Surrogate-model predictions

CsCl-type HoHg(110)/orthorhombic Nb5B6(010) interface by ML-r²SCAN+rVV10 => ideal work of separation (W_sep) 3.23 J m⁻²
cubic YP(100)/monoclinic CuAl(001) interface by ML-r²SCAN+rVV10 => ideal work of separation (W_sep) 1.78 J m⁻²
tetragonal Ni3P(110)/fcc Cu(100) interface by ML-r²SCAN+rVV10 => ideal work of separation (W_sep) 2.82 J m⁻²
orthorhombic CsCuO(110)/hexagonal WS2(0001) interface by ML-r²SCAN+rVV10 => ideal work of separation (W_sep) 0.25 J m⁻²
P41212 TeO2(100) on Imm2 SrSi6N8(010) by ML-r²SCAN+rVV10 => ideal work of separation (W_sep) 1.64 J m⁻²
tetragonal TiAl(001)/hexagonal ScTe(10-13) interface by ML-r²SCAN+rVV10 => ideal work of separation (W_sep) 2.82 J m⁻²
Fm-3m Au(111) on Fdd2 Au2O3(010) by ML-r²SCAN+rVV10 (remark: this method failed a lab check: work of separation) => ideal work of separation (W_sep) 1.93 J m⁻²
cubic TiIr3(100)/orthorhombic CaAg(001) interface by ML-r²SCAN+rVV10 => ideal work of separation (W_sep) 3.19 J m⁻²
cubic Yb(100)/tetragonal NdOBr(001) interface by ML-r²SCAN+rVV10 (remark: this method failed a lab check: work of separation) => ideal work of separation (W_sep) 0.56 J m⁻²
monoclinic TaTe2(20-1)/cubic SrTl(111) interface by ML-r²SCAN+rVV10 => ideal work of separation (W_sep) 1.15 J m⁻²
tetragonal Ta2Si(101)/hexagonal C(0001) interface by ML-r²SCAN+rVV10 => ideal work of separation (W_sep) 0.7 J m⁻²
Na(110) on anti-rutile-type Ti2N(111) by ML-r²SCAN+rVV10 (remark: this method has passed no lab check, and failed one on pairs that react) => separation work 0.98 J m⁻²